These calculated values have been blurred a little, so none is exact

compound & symmetry & system & theory & result \\
\hline
InP & F-43m & selenium hopping via vacancies, zinc-blende, on P's site, paired with a vacancy of P, charge 0 & approximate r2SCAN & migration barrier (in all three dimensions) 1.77 eV \\
SiC & P63mc & Ge migration by the vacancy mechanism, 4H, on Si's site, paired with a vacancy of Si, charge 0, unpaired electrons: 2 & approximate r2SCAN & hopping barrier for long-range diffusion (at least along [2 1 0]) 4.56 eV \\